Machine-learning estimates, not calculations

compound  functional  work of separation per unit area [J m⁻²]
C2/c Nb₂O₅(100) deposited on P3̄m1 SrZn₂As₂(0001)  estimated r2SCAN+rVV10  0.65
Fd3̄m LuIr₂(111) deposited on Pm3̄m ErMg(100)  estimated r2SCAN+rVV10  4.09